Estimates, from a fitted model

# ML-estimated atomic volume [Å³/atom]
Na2W0.3Mo0.7SeO6 14.36
MgAl3 18.04
Na3Cu2S4 19.52
Nb3BPb 16.39
Mg2P2H4O9 9.48
TlH4Si6OF 16.81
Na2Sr2Rh3F20 13.90
Tb4Co11Si20 14.18